Estimated by a model fitted to DFT

When I4/m Nb5Te4 (110) deposited on Pmmn Ag3Sn (001) is calculated with ML-r²SCAN+rVV10, the work of separation is 0.85 J/m2.
We ran ML-r²SCAN+rVV10 on Pm-3m TiIr3 (100) deposited on C2/m NbSb2 (10-1) and found that its work of separation is 2.89 J/m2.
We ran ML-r²SCAN+rVV10 on Pmmn CuTe (001) deposited on P63/mmc Ti (0001) and found that its work of separation is 2.13 J/m2.
When P213 CoSi (100) deposited on I41/amd Zr9S2 (001) is calculated with ML-r²SCAN+rVV10, the work of separation is 3.84 J/m2.
When P213 OsSi (100) deposited on P4/mmm K2PtCl4 (001) is calculated with ML-r²SCAN+rVV10, the work of separation is 0.42 J/m2.
When Fd-3m TiW (111) [bcc (111)] deposited on P-3m1 PtTe2 (0001) is calculated with ML-r²SCAN+rVV10, the work of separation is 2.77 J/m2.
We ran ML-r²SCAN+rVV10 on I4/mcm Ba3SiO5 (001) deposited on R-3c PrAlO3 (01-12) and found that its work of separation is 2.08 J/m2.
We ran ML-r²SCAN+rVV10 on P21/c XeF4 (10-2) deposited on Imma NiFe2O4 (100) [spinel (110)] and found that its work of separation is 1.78 J/m2.
When a film of TiAl (101) on Li2SiO3 (100) is calculated with ML-r²SCAN+rVV10 (remark: this method failed a lab check: a work of adhesion's change between two substrates), the work of separation is 0.64 J/m2.
We ran ML-r²SCAN+rVV10 on P63/mcm Zr5Ge3 (10-10) deposited on P6/mmm NbAu2 (11-20) and found that its work of separation is 4.17 J/m2.
When I4/mmm Mn3Ga(001) on Fm-3m LaSe(100) is calculated with ML-r²SCAN+rVV10, the work of separation is 1.61 J/m2.
We ran ML-r²SCAN+rVV10 on Im-3m Fe (110) deposited on P63/mmc InGaO3 (11-20) (remark: this method failed a lab check: work of separation) and found that its work of separation is 2.1 J/m2.